Estimated by a model fitted to DFT

| formula | space group | case | method | result |
|---|---|---|---|---|
| 3C-SiC | - | single F interstitial as a nearest neighbour of Na occupying one Si site | ML-HSE06 | reaction energy gain for Na_Si(-1) + F_i(+1) → Na_Si–F_i(0) 2.2 eV |
| monoclinic HfO2 | - | complex of an extra H atom between lattice sites and B at a site normally held by Hf at nearest-neighbour separation | ML-estimated HSE06 | binding energy (positive if they attract) (B_Hf(-1) + H_i(-1) → B_Hf–H_i(-2)) 1.16 eV |
| wurtzite ZnO | - | Cd substituting for Zn in the first coordination shell of Al at a site normally held by Zn | surrogate HSE06 | binding energy at E_F = the valence band's top -0.21 eV |
| wurtzite GaN | P63mc | interstitial Be next to interstitial Be | surrogate HSE06 | binding energy evaluated at mid-gap -1.53 eV |